Surrogate-model predictions

At the ML-predicted hybrid DFT (HSE06) level, a Fe–Sc defect pair (FeHf–ScHf) in baddeleyite-type HfO2 shows an Eb (Fe(Hf)^{+} + Sc(Hf)^{+} → (Fe(Hf)–Sc(Hf))^{2+}, > 0 is attractive) of 0.17 eV.

According to estimated hybrid DFT (HSE06), B on Si's site next to Fe on Si's site in 4H-SiC (space group P63mc) has an Eb (B(Si)^{-} + Fe(Si)^{0} → (B(Si)–Fe(Si))^{-}, > 0 is attractive) of 0.2 eV.

At the surrogate hybrid DFT (HSE06) level, a Fe–Sc defect pair (FeIn–ScIn) in bixbyite In2O3 shows an Eb (Fe(In)^{+} + Sc(In)^{0} → (Fe(In)–Sc(In))^{+}, > 0 is attractive) of 0.15 eV.

At the ML-predicted hybrid DFT (HSE06) level, a W–Ni defect pair (W(Ge)–Ni(i)) in Ge shows an Eb (W(Ge)^{2+} + Ni(i)^{0} → (W(Ge)–Ni(i))^{2+}, > 0 is attractive) of 0.04 eV.

According to estimated hybrid DFT (HSE06), Al on Ga's site next to Li on Ga's site in InGaZnO4 (space group P2/m) (an ordered alloy) has an Eb (neutral pair from neutral constituents, > 0 is attractive) of 0.08 eV.

At the ML-predicted hybrid DFT (HSE06) level, a Br–In defect pair (BrO–InAl) in theta-Al2O3 shows an Eb (Br(O)^{2+} + In(Al)^{0} → (Br(O)–In(Al))^{2+}, > 0 is attractive) of 0.17 eV.

At the surrogate hybrid DFT (HSE06) level, a Br–Nb defect pair (BrSe–NbW) in 2H-WSe2 shows an Eb (Br(Se)^{+} + Nb(W)^{-} → (Br(Se)–Nb(W))^{0}, > 0 is attractive) of 0.58 eV.

At the ML-predicted hybrid DFT (HSE06) level, a Ta–Li defect pair (Ta(Ga)–Li(i)) in monoclinic Ga2O3 shows an Eb (Ta(Ga)^{+} + Li(i)^{+} → (Ta(Ga)–Li(i))^{2+}, > 0 is attractive) of -0.35 eV.

At the ML-predicted hybrid DFT (HSE06) level, a F–Fe defect pair (F(O)–Fe(i)) in monoclinic ZrO2 shows an Eb (F(O)^{+} + Fe(i)^{0} → (F(O)–Fe(i))^{+}, > 0 is attractive) of 0.14 eV.

According to surrogate hybrid DFT (HSE06), a C–Si defect pair (CO–SiZn) in ZnO has an Eb (neutral pair from neutral constituents, > 0 is attractive) of 2.23 eV.

At the estimated hybrid DFT (HSE06) level, a Ge–vacancy defect pair (GeW–VW) in 2H-WS2 shows an Eb (Ge(W)^{0} + V(W)^{-} → (Ge(W)–V(W))^{-}, > 0 is attractive) of 0.68 eV.

At the ML-predicted hybrid DFT (HSE06) level, a La–Co defect pair (La(Zr)–Co(i)) in HfZrO4 (space group Pc) (ordered alloy structure) shows an Eb (La(Zr)^{-} + Co(i)^{2+} → (La(Zr)–Co(i))^{+}, > 0 is attractive) of 0.52 eV.

At the ML-hybrid DFT (HSE06) level, a C–Na defect pair (CGa–NaGa) in GaN shows an Eb (C(Ga)^{2+} + Na(Ga)^{0} → (C(Ga)–Na(Ga))^{2+}, > 0 is attractive) of 1.6 eV.

According to estimated hybrid DFT (HSE06), a Mn–O defect pair (Mn(i)–O(i)) in Si has an Eb (neutral pair from neutral constituents, > 0 is attractive) of 0.65 eV.

At the surrogate hybrid DFT (HSE06) level, Cd on La's site next to Mo on La's site in hexagonal La2O3 (space group P-3m1) shows an Eb (Cd(La)^{-} + Mo(La)^{2-} → (Cd(La)–Mo(La))^{3-}, > 0 is attractive) of 0.05 eV.

At the ML-hybrid DFT (HSE06) level, a Sb–Sn defect pair (SbAl–SnAl) in AlN shows an Eb (Fermi energy at the valence band edge, > 0 is attractive) of -1.09 eV.